At the ML-HSE06 with spin–orbit coupling level, an In0.125Al0.3125Ga0.5625As/In0.375Al0.625As0.5P0.5 heterostructure grown on ZnSe(110) (remark: this method failed a lab check) shows an electron barrier from the first layer into the second of -0.1 eV. According to ML-r2SCAN+rVV10, Pnma PtSi(011) on P63/mmc WB2(0001) (remark: this method failed a lab check) has a work of separation of 3.9 J/m². According to ML-DFT-r2SCAN, the (010) surface of Ti3NbGaGe7 (Imm2) has an adsorption energy of N by r2SCAN of -0.4 eV. At the ML-r2SCAN with HSE06 band edges level, a C atom occupying an O lattice site (C_O) in Ba2Sn3O8 (No. 12) (remark: further charges may be stable) shows a transition level above valence band (0/-1) of 2.9 eV. At the ML-r2SCAN, quasi-harmonic to first order level, Sr2InO3Cl (P4/nmm) shows a mean linear thermal expansion at 300 K by r2SCAN of 15 10⁻⁶/K. At the ML-DFT-r2SCAN level, SmZnPO (R-3m) (at 300 K) shows an isotopically pure lattice thermal conductivity of 9 W/(m K). At the ML-r2SCAN+rVV10 level, Be2AsN3 (No. 36) shows a hole mass of 1.1 m_e. According to ML-DFT-PBEsol, Zr3MoC3(010) (No. 63) has a surface energy of 1.9 J/m2. According to ML-r2SCAN+rVV10, ZnTeO3 (R-3) has a shear modulus of 19 GPa. According to ML-DFT-HSE06, K4Rb2Sc6In6O21 (P-31m) has a predicted band gap of 4.4 eV. At the ML-DFT-r2SCAN level, Nb4MoMn (No. 123) shows a plasma frequency of 5.8 eV. At the ML-DFT-r2SCAN level, Cs2ScPd3F17 (No. 12) shows a hole mass of 14 m_e.